Properties predicted by machine learning for materials that may not exist (not calculations):

We ran ML-r2SCAN+rVV10 on ruthenium(0001) deposited on cubic tantalum arsenide (100), lattice match 2 (remark: this method failed a lab check) and found that its work of separation is 3.4 J m-2.